Machine-learning estimates, not calculations

Compound	Symmetry	System	Theory	Remark	Result
cubic calcium fluoride (CaF$_2$)	Fm$\bar{3}$m	nearest-neighbor Br$_{\mathrm{F}}$–C$_{\mathrm{Ca}}$ pair	ML-predicted HSE06	-	E$_b$ ((Br$_{\mathrm{F}}$-C$_{\mathrm{Ca}}$)$^{2-}$ from Br$_{\mathrm{F}}^{0}$ + C$_{\mathrm{Ca}}^{2-}$, energy released on pairing) 2.15 eV
cubic Sc$_2$O$_3$	Ia$\bar{3}$	nearest-neighbor C$_{\mathrm{O}}$–V$_{\mathrm{Sc}}$ pair	ML-predicted HSE06	shallow levels aren't counted	(−/3−) charge transition level above the VBM 4.39 eV